Surrogate-model predictions

The Ta(Mo)–Fe(Mo) pair in 2H-molybdenum disulfide in P63/mmc, hexagonal was studied in ML-estimated DFT-HSE06, where its pairing energy (isolated defects minus complex) for neutral pair from neutral constituents equals -0.11 eV.
Within ML-predicted DFT-HSE06, N on B's site next to Se on N's site in h-BN in P63/mmc is found to have a pairing energy (isolated defects minus complex) for neutral pair from neutral constituents of 3.47 eV.
Within ML-predicted DFT-HSE06, the S(C)–O(C) pair in 3C-silicon carbide (remark: shallow levels aren't counted) is found to have a (2+/+) thermodynamic transition level above the valence band edge of 2.18 eV.
Within estimated DFT-HSE06, the Sr(Si)–C(Si) pair in alpha-quartz silica is found to have a pairing energy (isolated defects minus complex) for neutral pair from neutral constituents of 1.93 eV.
Within ML-estimated DFT-HSE06, the Vac(Si)–Si(O) pair in sinoite (disilicon dinitride oxide) is found to have a pairing energy (isolated defects minus complex) for (Si(O)–Vac(Si)) (q = 0) from Si(O) (q = 0) + Vac(Si) (q = 0) of 7.16 eV.
Within ML-predicted DFT-HSE06, the O(i)–Be(i) pair in baddeleyite-type hafnium oxide (remark: shallow levels aren't counted) is found to have a (2+/0) thermodynamic transition level below the conduction band edge of 3.95 eV.
The Vac(Se)–C(Se) pair in zinc selenide was studied in surrogate DFT-HSE06, where its pairing energy (isolated defects minus complex) for (C(Se)–Vac(Se)) (q = +1) from C(Se) (q = -1) + Vac(Se) (q = +2) equals 1.06 eV.
Within ML-predicted DFT-HSE06, interstitial Li next to interstitial Li in diamond-cubic Ge in Fd-3m is found to have a pairing energy (isolated defects minus complex) for (Li(i)–Li(i)) (q = +2) from Li(i) (q = +1) + Li(i) (q = +1) of -0.24 eV.